ML estimates for known or invented materials:

Q: What does ML-r2SCAN meta-GGA give for crystalline V3HfN4/a-Al2O3 (remark: a learned potential made the glass)?
A: The unrelaxed interfacial separation energy per unit area is 1.40 J/m².

Task: estimate the ML-r2SCAN+rVV10 result for Ba5Si22Bi4P30 (I-42d, No. 122).
Answer: ΔE_f -0.39 eV per atom

Q: What does ML-r2SCAN meta-GGA give for Tl3ErSe3 (P312, No. 149)?
A: The effective hole mass is 0.38 m₀.

Q: What does ML-r2SCAN meta-GGA give for Ga4CuGe (I422, No. 97)?
A: The shear modulus is 17.2 GPa.

Q: What does ML-r2SCAN meta-GGA give for K2MnIn (Cmcm, No. 63) (remark: without LO-TO splitting)?
A: The ω_max(Γ) is 210 cm^-1.

Task: estimate the ML-r2SCAN meta-GGA result for La2Ni3 on Ga2AsSb(001).
Answer: energy per unit interface area -1.80 J/m²

Task: estimate the ML-r2SCAN meta-GGA result for La2YO4 (I4/mmm).
Answer: estimated E_g 0.00 eV

Q: What does ML-r2SCAN meta-GGA give for amorphous Al81Si14Ag5 oxynitride with 11% N (remark: a learned potential made the glass)?
A: The static k value is 8.5.

Q: What does ML-r2SCAN meta-GGA give for Sr2BiAuO6 (C2/m, No. 12)?
A: The ion-clamped dielectric constant is 4.98.

Task: estimate the ML-r2SCAN meta-GGA result for MoNi4 on SiGe(110).
Answer: energy per unit interface area -0.22 J/m²

Q: What does ML-r2SCAN meta-GGA give for Ta5Ni4Pt6 (Cmmm, No. 65)?
A: The shear modulus is 94 GPa.

Task: estimate the ML-r2SCAN meta-GGA result for CoNb7(CO3)16 (P-1, No. 2).
Answer: ΔE_f -1.82 eV per atom

Q: What does ML-HSE06 hybrid DFT give for LiMg2GaS4 (I-42m)?
A: The ΔE_f is -1.37 eV per atom.

Q: What does ML-r2SCAN meta-GGA give for Cs2SrF4 (Pbam, No. 55)?
A: The effective hole mass is 8.5 m₀.

Task: estimate the ML-r2SCAN meta-GGA result for amorphous Ge38S42Te20 (remark: a learned potential made the glass).
Answer: static k value 12.6

Task: estimate the ML-r2SCAN meta-GGA result for Sr2Ir4SnGe3 (P-4m2, No. 115).
Answer: plasma energy 3.78 eV

Task: estimate the ML-HSE06 hybrid DFT result for AmCl2 (P2_1/c, No. 14).
Answer: estimated E_g 2.51 eV

Q: What does an ML model of a dielectric-dependent hybrid + spin-orbit coupling give for the interface of SrHfO3 with KNbO3, strained to BiInO3 (001) (remark: this method failed a lab check)?
A: The conduction band offset E_c(KNbO3) − E_c(SrHfO3) is -3.06 eV.

Task: estimate the ML-r2SCAN meta-GGA result for Ti7GaIr46Rh7 (Fm-3m, No. 225).
Answer: bulk modulus B 334 GPa

Q: What does ML-r2SCAN meta-GGA give for Cs3Ga2F9 (P6_3/mmc, No. 194)?
A: The shear modulus is 11.7 GPa.

Q: What does ML-r2SCAN meta-GGA give for Ru and Cr on each other's sites in CrMnRuSb (F-43m) (charge: 0)?
A: The energy cost of swapping two nearby atoms is 0.26 eV.

Q: What does ML-DFT (PBEsol) give for Ta3Nb5 (P4/mmm)?
A: The ΔE_f is 0.00 eV per atom.

Q: What does ML-GW (G0W0 from r2SCAN) give for Ba3Zn3V2TeO14 (P321)?
A: The estimated E_g is 5.32 eV.

Q: What does ML-r2SCAN+rVV10 give for amorphous Co67Mg22Zn11 oxide (remark: a learned potential made the glass)?
A: The per-atom formation energy is -1.87 eV per atom.

Q: What does ML-r2SCAN meta-GGA give for CaPtS2 (I4122) (temperature: 300)?
A: The isotopically pure average lattice thermal conductivity at 300 K (r2SCAN, BTE) is 4.5 W m⁻¹ K⁻¹.

Q: What does ML-r2SCAN+rVV10 give for Al4CS4(010) (Cmc2_1, No. 36)?
A: The IP is 6.18 eV.

Task: estimate the ML-r2SCAN with HSE06 band edges result for an O vacancy defect in YCd2SbO6 (R3, No. 146) (remark: further charges may be stable).
Answer: (+/0) CTL above the VBM 2.56 eV

Q: What does ML-r2SCAN meta-GGA give for Be12Zn3InNTe15(11-20) (R3m, No. 160)?
A: The surface energy γ is 0.37 J/m².

Q: What does ML-HSE06 hybrid DFT give for BaB2O4 (R3, No. 146)?
A: The ion-clamped dielectric constant is 2.59.

Q: What does ML-r2SCAN+rVV10 with HSE06 band edges give for rhombohedral ScAlCO(10-11) covered by trigonal Ti2O(01-11) (remark: this method failed a lab check)?
A: The Schottky barrier height for electrons is 0.46 eV.

Task: estimate the ML-HSE06 hybrid DFT result for LiEu2BiO6 (P21/c).
Answer: estimated E_g 2.55 eV

Q: What does ML-r2SCAN meta-GGA give for Sr3PdSn3 (C2/m, No. 12)?
A: The estimated E_g is 0.00 eV.